According to ML-r2SCAN+U, Fe6Cu6Te9O44 (#86) has a maximum local magnetic moment of 4.0 μ_B.

According to ML-r2SCAN+U+rVV10, Mg5PoO4(BO3)2 (#26) has a net magnetization of 0.000 Bohr magnetons per atom.